Neural-network predictions for real and hypothetical materials (not first-principles results):

trigonal Ca2TaMoPO10 (P3m1, no. 156) / ML-HSE06 / ε_∞ 3.28
trigonal YAlN2 (P3121, no. 152) / ML-r²SCAN / ε_∞ 5.52